Estimated by a model fitted to DFT

| crystal | theory | remark | work of separation W_sep [J m-2] |
|---|---|---|---|
| fcc Ni(111) on InSe(0001) (P63/mmc) | ML-predicted r²SCAN+rVV10 | this method failed a lab check: work of separation | 1.1 |
| fcc Rh(100) on γ′-Cu3Al(021) | ML-predicted r²SCAN+rVV10 | - | 4.5 |
| I4/mmm WSi2(001) on Pca21 ZrO2(100) | ML-predicted r²SCAN+rVV10 | this method failed a lab check: work of separation | 1.9 |
| tetragonal CuAlS2(101) on trigonal BaMg2Sb2(0001) | ML-predicted r²SCAN+rVV10 | - | 0.7 |
| hexagonal YB2(11-20) on hexagonal Zr5Si3(10-10) | ML-predicted r²SCAN+rVV10 | - | 3.2 |
| P-3m1 SiTe2(0001) on Pnma Ca3AsN(100) | ML-predicted r²SCAN+rVV10 | this method failed a lab check: work of separation | 0.9 |
| hexagonal Ti2AlC(0001) on cubic LaN(100) | ML-predicted r²SCAN+rVV10 | this method failed a lab check: work of separation | 2.5 |
| Pm-3m ScPt3(110) on P63/mmc InSe(0001) | ML-predicted r²SCAN+rVV10 | this method failed a lab check: work of separation | 1.4 |
| cubic LaTe(100) on cubic Yb(100) | ML-predicted r²SCAN+rVV10 | - | 1.1 |
| Pnma LaYO3(001) on I-42d CuInSe2(110) | ML-predicted r²SCAN+rVV10 | - | 0.9 |
| Pm-3m LuMg(100) on Fm-3m Cu(111) | ML-predicted r²SCAN+rVV10 | - | 3.1 |
| cubic LaPd3(100) on orthorhombic AuSn4(010) | ML-predicted r²SCAN+rVV10 | - | 2.7 |
| Heusler Co2FeSi(110) on monoclinic MoO2(100) | ML-predicted r²SCAN+rVV10 | - | 2 |
| hexagonal Ru(10-10) on loellingite FeAs2(010) | ML-predicted r²SCAN+rVV10 | this method failed a lab check: work of separation | 3.2 |
| R-3m Sb2Te3(0001) on Fm-3m ZrO2(111) | ML-predicted r²SCAN+rVV10 | - | 0.3 |
| cubic ZrN(100) on hexagonal MgB2(10-10) | ML-predicted r²SCAN+rVV10 | - | 3 |